Estimated by a model fitted to DFT

w-AlN, (V<sub>N</sub> + V<sub>N</sub>) complex by surrogate HSE06 hybrid DFT -> binding energy of the complex (V<sub>N</sub><sup>•</sup> + V<sub>N</sub><sup>•</sup> ⇌ (V<sub>N</sub>-V<sub>N</sub>)<sup>••</sup>, energy released on pairing) -0.35 eV
wurtzite GaN (P63mc), interstitial H next to interstitial Li by ML-HSE06 hybrid DFT -> binding energy of the complex (H<sub>i</sub><sup>•</sup> + Li<sub>i</sub><sup>•</sup> ⇌ (H<sub>i</sub>-Li<sub>i</sub>)<sup>••</sup>, energy released on pairing) -0.23 eV
monoclinic HfO<sub>2</sub> (P2<sub>1</sub>/c), (Hf<sub>O</sub> + Ni<sub>Hf</sub>) complex by surrogate HSE06 hybrid DFT -> binding energy of the complex (Fermi level in the middle of the gap, energy released on pairing) 4.2 eV
bixbyite In<sub>2</sub>O<sub>3</sub>, (Cd<sub>In</sub> + Fe<sub>i</sub>) complex by ML-predicted HSE06 hybrid DFT -> binding energy of the complex (Fermi level in the middle of the gap, energy released on pairing) 1.34 eV
α-Al2O3 (R-3c), Al on O's site next to interstitial Cu by ML-predicted HSE06 hybrid DFT -> binding energy of the complex (Al<sub>O</sub>′ + Cu<sub>i</sub><sup>•</sup> ⇌ (Al<sub>O</sub>-Cu<sub>i</sub>)<sup>×</sup>, energy released on pairing) 1.7 eV
quartz-type GeO<sub>2</sub>, (Ca<sub>Ge</sub> + Ti<sub>Ge</sub>) complex by ML-HSE06 hybrid DFT -> binding energy of the complex (Fermi level at the host's own trapped hole's level, energy released on pairing) 0.43 eV
3C-SiC, (F<sub>i</sub> + N<sub>i</sub>) complex by ML-HSE06 hybrid DFT -> binding energy of the complex (F<sub>i</sub><sup>•</sup> + N<sub>i</sub><sup>×</sup> ⇌ (F<sub>i</sub>-N<sub>i</sub>)<sup>•</sup>, energy released on pairing) 1.91 eV
beta-Ga<sub>2</sub>O<sub>3</sub> (C2/m), (Ti<sub>Ga</sub> + Ga<sub>i</sub>) complex by estimated HSE06 hybrid DFT -> binding energy of the complex (Ti<sub>Ga</sub><sup>×</sup> + Ga<sub>i</sub><sup>•••</sup> ⇌ (Ti<sub>Ga</sub>-Ga<sub>i</sub>)<sup>•••</sup>, energy released on pairing) 0.41 eV
diamond cubic Si (Fd-3m), C on Si's site next to P on Si's site by ML-HSE06 hybrid DFT -> binding energy of the complex (C<sub>Si</sub><sup>×</sup> + P<sub>Si</sub><sup>•</sup> + e⁻ ⇌ (C<sub>Si</sub>-P<sub>Si</sub>)<sup>×</sup>, energy released on pairing) -0.09 eV
m-ZrO<sub>2</sub>, (P<sub>O</sub> + O<sub>i</sub>) complex by ML-predicted HSE06 hybrid DFT -> binding energy of the complex (Fermi level at the conduction band minimum, energy released on pairing) 0.04 eV
InGaZnO<sub>4</sub> (P2/m), (Ca<sub>In</sub> + Zr<sub>In</sub>) complex, ordered arrangement of the alloy atoms by ML-predicted HSE06 hybrid DFT -> binding energy of the complex (Ca<sub>In</sub>′ + Zr<sub>In</sub><sup>•</sup> ⇌ (Ca<sub>In</sub>-Zr<sub>In</sub>)<sup>×</sup>, energy released on pairing) 0.48 eV